Surrogate-model predictions

{"compound": "tetragonal ZrSiSe(001) on top of cubic Rb₃AuO(100)", "method": "estimated r2SCAN+rVV10", "remark": "this method failed a lab check: work of separation", "ideal work of separation [J m-2]": 0.46}
{"compound": "hexagonal La₁₀Si₈O₃(10-10) on top of delafossite PtCoO₂(0001)", "method": "estimated r2SCAN+rVV10", "ideal work of separation [J m-2]": 4.9}
{"compound": "pyrochlore Bi₂Ru₂O₇(111) on top of tetragonal TaO₂(100)", "method": "estimated r2SCAN+rVV10", "ideal work of separation [J m-2]": 1.93}
{"compound": "β-W(110) on top of rhombohedral B₆As(10-11)", "method": "estimated r2SCAN+rVV10", "remark": "this method failed a lab check: work of separation", "ideal work of separation [J m-2]": 3.61}
{"compound": "bcc Nb(100) on top of cubic K₂PdCl₆(111)", "method": "estimated r2SCAN+rVV10", "remark": "this method failed a lab check: work of separation", "ideal work of separation [J m-2]": 2.54}
{"compound": "Fm-3m LuS(100) on Aem2 Bi2TeO5(100)", "method": "estimated r2SCAN+rVV10", "remark": "this method failed a lab check: work of separation", "ideal work of separation [J m-2]": 1.19}
{"compound": "orthorhombic HfSi(210) on top of fcc Au(111)", "method": "estimated r2SCAN+rVV10", "ideal work of separation [J m-2]": 2.51}
{"compound": "C15 LuIr₂(100) on top of tetragonal Si₃Ge(112) [diamond structure (110)]", "method": "estimated r2SCAN+rVV10", "remark": "this method failed a lab check: work of separation", "ideal work of separation [J m-2]": 3.59}
{"compound": "Pm-3m ScPt3(110) on P-43m Cu3VS4(110)", "method": "estimated r2SCAN+rVV10", "remark": "this method failed a lab check: work of separation", "ideal work of separation [J m-2]": 2.12}
{"compound": "Zn(0001) bonded to Sc-terminated ScB₂(11−21)", "method": "estimated r2SCAN+rVV10", "remark": "this method has passed no lab check, and failed one on pairs that react", "ideal work of separation [J m-2]": 1.88}
{"compound": "Ni(111) bonded to TiSi-terminated Ti₅Si₃(10−11)", "method": "estimated r2SCAN+rVV10", "remark": "this method has passed no lab check, and failed one on pairs that react", "ideal work of separation [J m-2]": 4.01}
{"compound": "cubic HfRu(100) on top of hexagonal BeO(11-20)", "method": "estimated r2SCAN+rVV10", "remark": "this method failed a lab check: work of separation", "ideal work of separation [J m-2]": 2.24}
{"compound": "tetragonal VNi₃(101) on top of α-Ga(001)", "method": "estimated r2SCAN+rVV10", "ideal work of separation [J m-2]": 3.93}
{"compound": "orthorhombic Sr₂Si(100) on top of 4H-CdBr₂(0001)", "method": "estimated r2SCAN+rVV10", "ideal work of separation [J m-2]": 0.52}
{"compound": "orthorhombic CoGe₂(110) on top of trigonal Ti₂O(10-10)", "method": "estimated r2SCAN+rVV10", "ideal work of separation [J m-2]": 4.51}
{"compound": "tetragonal Ti₂N(110) on top of orthorhombic Zr₃AlN(001)", "method": "estimated r2SCAN+rVV10", "ideal work of separation [J m-2]": 3.53}